Machine-learning estimates, not calculations

{"formula": "ZrMo2O8(20-1) [C2/c]/MgBr2(0001) [P-3m1] junction", "xc": "estimated r²SCAN+rVV10", "ideal work of separation [J m⁻²]": 0.2}
{"formula": "CeO2(111) [Fm-3m]/NaYS2(0001) [R-3m] junction", "xc": "estimated r²SCAN+rVV10", "ideal work of separation [J m⁻²]": 0.6}